Estimates from a network trained on simulations for real and hypothetical materials

[ML-DFT (r2SCAN)] MnMgMo in P4/nmm, no. 129: imaginary part of the dielectric constant at a wavelength of 633 nm = 28.7
[ML-DFT (r2SCAN)] La3Ir2Ge2 in Immm: imaginary part of the dielectric constant at a wavelength of 633 nm = 14.7
[ML-DFT (r2SCAN)] Y4Mg4CuNi3Pt4 in Pmmm, no. 47: imaginary part of the dielectric constant at a wavelength of 633 nm = 19.0
[ML-DFT (r2SCAN)] TiCoRhSn in F-43m, no. 216: imaginary part of the dielectric constant at a wavelength of 633 nm = 23.5